Values estimated by a neural network for materials that may not exist (not first-principles results):

Task: estimate the ML-HSE06 + SOC result for the AlₓGa₁₋ₓSb (x = 0.5)/InₓAl₁₋ₓAs (x = 0.5) heterojunction (substrate: GaSb(001)) (remark: this method failed a lab check).
Answer: conduction-band offset (In₀.₅Al₀.₅As minus Al₀.₅Ga₀.₅Sb) -0.71 eV